In place of calculations or measurements, all entries below give a machine-learned model's estimate of what the named method would yield. Some random noise has been added.

For a system consisting of interstitial Li next to interstitial Zr in diamond cubic Si (Fd-3m), the ML-predicted HSE06 E_b (positive if bound) for neutral defects is 0.8 eV.
When the hydrogen–zirconium complex (H_i–Zr_i) in cubic Y2O3 (Ia-3, #206) is treated with ML-predicted HSE06, the binding energy (neutral defects, positive if bound) is about 2.70 eV.
In ML-predicted r²SCAN, the work of separation associated with the Rh(111)/HfO2(001) (tetragonal zirconia structure) boundary decorated with 10.5 atoms/nm² of H (remark: not checked against measurements) is 0.3 J/m^2.
For HfO2(101) (tetragonal zirconia structure) coated with Ta(110), with 5.9 H atoms per square nanometre at the boundary (remark: this method failed a lab check: a work of adhesion's change between two substrates), the separation energy per unit area (after relaxation, impurity kept on the side that minimizes the energy) expected from ML-predicted r2SCAN+rVV10 is about 1.47 J/m^2.
For reference, the ML-predicted HSE06 interstitial trapping energy (energy before capture minus energy after, neutral charge states throughout) for a cluster of one P substituted next to a vacancy in Ge after capturing the Ag_i defect is about 3.7 eV.
Note that the ML-predicted r2SCAN+rVV10 work of separation (relaxed, with the impurity staying on whichever surface gives the lower energy) for NiGe(210) (MnP structure) coated with Fe(110), with N at a coverage of 1/3 ML at the boundary (remark: this method has passed no lab check, and failed one on pairs that react) is 2.3 J/m^2.
Within the ML-predicted r2SCAN+rVV10 approximation, the relaxed work of adhesion for a layer of Ru(0001) on a substrate of LaAlO3(10-14) (rhombohedral perovskite structure) with 3.3 B atoms per square nanometre sandwiched between them (remark: this method failed a lab check: a work of adhesion's change between two substrates) takes the value 1.6 J/m^2.
In the ML-predicted HSE06 description of the Pt–Ti complex (Pt_i–Ti_i) in silicon-I, the E_bind (neutral pair from neutral constituents, > 0 is attractive) is 0.8 eV.
Density functional theory with ML-predicted r²SCAN puts the energy of segregation (dopant at the optimal interface site minus dopant in the semiconductor) for Bi at a site normally held by Si at the interface that Si(100) forms with Pb (remark: an idealized interface) at -1.8 eV.
Note on the Mg_Cu-Br_O associate in cuprite Cu2O: binding energy Eb for neutral pair from neutral constituents (positive means attraction) with ML-predicted HSE06 is about 0.9 eV.
For a substitutional Sn atom sitting between the Al film and the Si(110) surface (remark: an idealized interface), ML-predicted r²SCAN gives the segregation energy (negative when the best interface site is more stable than a site inside the semiconductor) as -0.4 eV.
